Compound & Method & Remark & Effective work function [eV] \\
\hline
amorphous ZrO$_{2}$–crystalline W$_{3}$TaC$_{4}$ interface & ML-r2SCAN & a learned potential made the glass; this method failed a lab check & 4.0 \\
crystalline Nb3HfN4 on amorphous HfO2 & ML-r2SCAN & a learned potential made the glass; this method failed a lab check & 3.7 \\